ScPd/4H-SiC (000$\bar{1}$) Schottky contact by ML-r²SCAN with HSE06 band edges (remark: this method failed a lab check) => φ$_{Bp}$ 1.42 eV
TiIr/AlSb (001) Schottky contact by ML-r²SCAN with HSE06 band edges (remark: this method failed a lab check) => φ$_{Bp}$ 0.60 eV
Mo$_{3}$Si/GaN (0001) Schottky contact by ML-r²SCAN with HSE06 band edges (remark: this method failed a lab check) => φ$_{Bp}$ 2.31 eV
PdGa$_{5}$/GaSb (001) Schottky contact by ML-r²SCAN with HSE06 band edges (remark: this method failed a lab check) => φ$_{Bp}$ 0.14 eV
Sc3RuC4 on O-terminated diamond(001) by ML-r²SCAN with HSE06 band edges (remark: this method failed a lab check) => φ$_{Bp}$ 1.87 eV
VIr/Si (111) Schottky contact by ML-r²SCAN with HSE06 band edges (remark: this method failed a lab check) => φ$_{Bp}$ 0.50 eV
YH$_{2}$/ZnO (0001) Schottky contact by ML-r²SCAN with HSE06 band edges (remark: this method failed a lab check) => φ$_{Bp}$ 2.93 eV
LuB$_{2}$/Si (111) Schottky contact by ML-r²SCAN with HSE06 band edges (remark: this method failed a lab check) => φ$_{Bp}$ 0.72 eV
TiPdGe/ZnO (000$\bar{1}$) Schottky contact by ML-r²SCAN with HSE06 band edges (remark: this method failed a lab check) => φ$_{Bp}$ 2.37 eV
Mo$_{5}$Si$_{3}$/GaN (000$\bar{1}$) Schottky contact by ML-r²SCAN with HSE06 band edges (remark: this method failed a lab check) => φ$_{Bp}$ 2.48 eV
NbB on 4H-SiC(000-1) by ML-r²SCAN with HSE06 band edges (remark: this method failed a lab check) => φ$_{Bp}$ 1.62 eV
YIn on Ge(111) by ML-r²SCAN with HSE06 band edges (remark: this method failed a lab check) => φ$_{Bp}$ 0.21 eV
Ti$_{2}$Ga/6H-SiC (0001) Schottky contact by ML-r²SCAN with HSE06 band edges (remark: this method failed a lab check) => φ$_{Bp}$ 2.20 eV
ScAl$_{3}$/Si (111) Schottky contact by ML-r²SCAN with HSE06 band edges (remark: this method failed a lab check) => φ$_{Bp}$ 0.81 eV
Ti$_{2}$Pd$_{3}$/InAs (001) Schottky contact by ML-r²SCAN with HSE06 band edges (remark: this method failed a lab check) => φ$_{Bp}$ 0.62 eV
VCoSi/Ga$_{2}$AsSb (001) Schottky contact by ML-r²SCAN with HSE06 band edges (remark: this method failed a lab check) => φ$_{Bp}$ 0.20 eV
Ta$_{2}$Si/AlGaAs$_{2}$ (001) Schottky contact by ML-r²SCAN with HSE06 band edges (remark: this method failed a lab check) => φ$_{Bp}$ 0.87 eV
Ta$_{5}$Si$_{3}$/AlSb (110) Schottky contact by ML-r²SCAN with HSE06 band edges (remark: this method failed a lab check) => φ$_{Bp}$ 0.68 eV
TiIr/AlGaN$_{2}$ (000$\bar{1}$) Schottky contact by ML-r²SCAN with HSE06 band edges (remark: this method failed a lab check) => φ$_{Bp}$ 2.62 eV
PtPb4 on Si(110), with segregated Sb by ML-r²SCAN with HSE06 band edges (remark: this method failed a lab check) => φ$_{Bp}$ 0.58 eV
VCoSi/Si (001) Schottky contact, with interfacial In by ML-r²SCAN with HSE06 band edges (remark: this method failed a lab check) => φ$_{Bp}$ 0.52 eV
Yb/F-terminated diamond (111) Schottky contact by ML-r²SCAN with HSE06 band edges (remark: this method failed a lab check) => φ$_{Bp}$ 4.78 eV
ScPd$_{3}$/Si (110) Schottky contact by ML-r²SCAN with HSE06 band edges (remark: this method failed a lab check) => φ$_{Bp}$ 0.57 eV
Nb$_{3}$In/4H-SiC (000$\bar{1}$) Schottky contact by ML-r²SCAN with HSE06 band edges (remark: this method failed a lab check) => φ$_{Bp}$ 1.69 eV